Task: estimate the ML-r2SCAN with HSE06 band edges result for the interface between VCoSi and GaAs (100) (remark: this method failed a lab check).
Answer: n-type SBH 0.7 eV

Q: What does ML-r2SCAN give for ordered Mg3Sb0.5As1.5 (space group Fm-3m)?
A: The ε_∞ is 9.

Task: estimate the ML-r2SCAN+rVV10 result for ZnAl2SiAs4 (space group I-4).
Answer: formation enthalpy -0.4 eV atom⁻¹

Q: What does ML-r2SCAN give for FeAlCr2O6 (space group R3) (remark: without LO-TO splitting)?
A: The highest optical phonon frequency at Γ is 697 cm-1.

Q: What does ML-RPBE give for a (0001)-oriented surface of La5Sn3C (space group P63/mcm)?
A: The H adsorption energy (RPBE) is -0.7 eV.

Q: What does ML-r2SCAN give for crystalline OsPd on amorphous SiO2 (remark: a learned potential made the glass)?
A: The W_sep (unrelaxed) is 0.5 J/m2.

Task: estimate the ML-r2SCAN result for RbCo4Al2Pt2 (space group P4/mmm).
Answer: G 30 GPa

Q: What does ML-r2SCAN give for Ba2AuZn4Rh3 (space group P-4m2)?
A: The plasma energy ħω_p is 3.2 eV.

Task: estimate the ML-r2SCAN result for amorphous Ga oxynitride with 35% N (remark: a learned potential made the glass).
Answer: predicted energy gap including band tails 2.3 eV

Q: What does an ML model of a dielectric-dependent hybrid + SOC give for KTa0.5Nb0.5O3/YLuO3 on KTa0.5Sb0.5O3(001) (remark: this method failed a lab check)?
A: The valence band lineup (KTa0.5Nb0.5O3 measured from YLuO3) is -0.3 eV.

Q: What does ML-HSE06 give for Zr3Zn4Sn3Sb4O26 (space group P-1)?
A: The ε_∞ is 4.0.

Q: What does ML-r2SCAN give for the (114) surface of Zr4Ir (space group I4/m)?
A: The surface energy σ is 1.7 J/m2.

Task: estimate the ML-r2SCAN result for amorphous W48La22Si18Y12 oxide (remark: a learned potential made the glass).
Answer: static relative permittivity 12

Task: estimate the ML-HSE06 result for SnH3 (space group P63/mmc).
Answer: ε_∞ 4.5

Q: What does ML-HSE06 give for a (1 0 -1)-oriented surface of Cu2WO5 (space group C2/m) (from the bulk band edges)?
A: The ionization energy is 7.9 eV.

Q: What does ML-r2SCAN give for Sr3B2S6 (space group C2/c)?
A: The formation enthalpy is -1.6 eV atom⁻¹.

Task: estimate the ML-r2SCAN+D3 result for a-As0.11Sb0.2Te0.49S0.2 (remark: a learned potential made the glass).
Answer: predicted E_g (without band tails) 1.1 eV

Task: estimate the ML-r2SCAN+rVV10 with HSE06 band edges result for R-3m PtTe (0001) deposited on P63/mmc AgAlO2 (10-10) (remark: this method failed a lab check).
Answer: n-type SBH 1.2 eV

Q: What does ML-r2SCAN give for Y4MnSi2Pt (space group P3m1)?
A: The incompressibility is 75 GPa.

Q: What does ML-r2SCAN with hybrid band edges give for 4H-SiC with an amorphous V0.7Ti0.3O2.35 overlayer (remark: a learned potential made the glass; this method failed a lab check)?
A: The conduction band lineup (V0.7Ti0.3O2.35 measured from 4H-SiC) is -0.2 eV.

Task: estimate the ML-r2SCAN+rVV10 with HSE06 band edges result for P63mc AlN (11-20) on top of P42/mnm ZnF2 (101).
Answer: valence band lineup (AlN measured from ZnF2) 2.1 eV

Q: What does ML-r2SCAN give for BaAuPS4 (space group Ama2)?
A: The ε_∞ is 5.1.

Q: What does ML-HSE06 give for a N substitutional on O (NO) in Ba2MgSi2O7 (space group C2/c) (remark: further charges may be stable)?
A: The E(+/0) - E_VBM is 0.9 eV.

Task: estimate the ML-HSE06 + SOC result for a Sn0.125Ge0.875/Si0.53125Ge0.40625Sn0.0625 heterostructure, coherently strained to (001)-oriented InP (remark: this method failed a lab check).
Answer: valence band lineup (Ge0.875Sn0.125 measured from Si0.53125Ge0.40625Sn0.0625) 0.3 eV

Task: estimate the ML-HSE06 result for the (001) surface of KNa7Co2O6 (space group C2/m) (from the bulk band edges).
Answer: ionization energy 2.9 eV

Task: estimate the ML-r2SCAN+rVV10 with HSE06 band edges result for R-3m CuGaO2 (01-12) on top of I-4 ZnGa2Se4 (100).
Answer: valence band lineup (CuGaO2 measured from ZnGa2Se4) 1.2 eV

Task: estimate the ML-LDA result for KB12N8 (space group P-3m1).
Answer: formation enthalpy -1.1 eV atom⁻¹

Q: What does ML-r2SCAN give for an amorphous SiO2–HfO2 dielectric stack incorporating a layer of Ta–Yb–O with cation fractions of 75% Ta and 25% Yb (remark: a learned potential made the glass; this method failed a lab check; the HfO2 is largely crystalline)?
A: The Vth change is -0.12 V.

Task: estimate the ML-r2SCAN result for a (1 1 1)-oriented surface of Rb3HTe (space group Pm-3m).
Answer: surface energy σ 0.2 J/m2

Q: What does ML-r2SCAN+rVV10 give for Cs2BaO2 (space group R-3m) (temperature: 300)?
A: The directionally averaged lattice thermal conductivity κ_l at 300 K for a monoisotopic composition (Peierls–Boltzmann equation, r2SCAN) is 1.5 W/(m K).

Q: What does ML-r2SCAN give for the (110) surface of Cs2MgO2 (space group Ibca)?
A: The surface energy σ is 0.2 J/m2.

Q: What does ML-r2SCAN and r2SCAN+rVV10 give for Ba6Te5Se (space group C2/m)?
A: The ε_∞ is 5.3.